Calculated results with some random noise added

Q: What does approximate hybrid DFT (HSE06) give for a substitutional Zn impurity paired with a Cr interstitial defect in Si?
A: The binding energy of the complex ((Zn$_\text{Si}$-Cr$_\text{i}$)$^{0}$ formed from Zn$_\text{Si}^{-1}$ + Cr$_\text{i}^{+1}$, positive means attraction) is 1.59 eV.

Q: What does approximate hybrid DFT (HSE06) give for Si at the Sc position paired with Zr at the Sc position in bixbyite Sc$_2$O$_3$?
A: The binding energy of the complex (neutral pair from neutral constituents, positive means attraction) is 1.18 eV.

Q: What does approximate hybrid DFT (HSE06) give for N at the O position paired with Ta at the Hf position in ferroelectric orthorhombic HfO$_2$ (remark: some electrons of N_O–Ta_Hf(-4) may be the host's own; some electrons of Ta_Hf(-3) may be the host's own)?
A: The binding energy of the complex ((N$_\text{O}$-Ta$_\text{Hf}$)$^{-4}$ formed from N$_\text{O}^{-1}$ + Ta$_\text{Hf}^{-3}$, positive means attraction) is -0.42 eV.

Task: estimate the approximate DFT (r2SCAN) result for Si migration by the interstitial mechanism in CaF2 (Fm-3m) (fluorite-type, charge +4) (remark: 8 of the search's elastic bands or relaxations gave no result, which could hide a lower path; r2SCAN's barrier changed by -0.53 eV from the smaller supercell to the larger, so it may not be converged in the cell's size; Not every hop of the path was converged in the final supercell; The lowest form's or the saddle's largest moves, in the smaller cell and then in HSE06, add up to over 0.8 Å, so HSE06's value is less sure).
Answer: migration barrier for 3D diffusion 1.37 eV